Machine-learning estimates, not calculations

* theta-Al2O3 (space group C2/m), F substituting for O next to substitutional K on the Al sublattice: estimated HSE06 (remark: shallow levels aren't counted) 0/-1 level relative to the VBM 1.37 eV
* bulk 2H-MoS2, Cl substituting for S adjacent to one F atom in an interstitial position: surrogate HSE06 (remark: shallow levels aren't counted) E(0/-1) − E_VBM 1.36 eV
* wurtzite AlN, Ag on Al's site next to La on Al's site: ML-HSE06 (remark: shallow levels aren't counted) transition level above valence band (0/-1) 1.39 eV
* quartz-type GeO2, tantalum on the germanium site beside hafnium substituting for germanium: ML-HSE06 (remark: shallow levels aren't counted) location of ε(+1/0) above the valence band edge 4.96 eV
* monoclinic ZrO2 (space group P21/c), boron in place of one zirconium atom next to substitutional tungsten on the zirconium sublattice: ML-estimated HSE06 (remark: shallow levels aren't counted) ε(-1/-2) referenced to the valence band edge 4.88 eV
* 4H-SiC, Si vacancy directly beside one Nb atom in place of a host C atom: ML-HSE06 (remark: shallow levels aren't counted) thermodynamic charge transition level (+2/+1) from the valence band 0.25 eV
* bixbyite Y2O3, complex of Nb occupying one Y site and the O monovacancy at nearest-neighbour separation: surrogate HSE06 (remark: shallow levels aren't counted) ε(+2/+1) above the valence band maximum 3.7 eV
* zinc-blende ZnTe, Ag on the Zn sublattice paired with Nb occupying one Zn site at nearest-neighbour distance: surrogate HSE06 (remark: shallow levels aren't counted) 0/-1 thermodynamic level (from VBM) 1.56 eV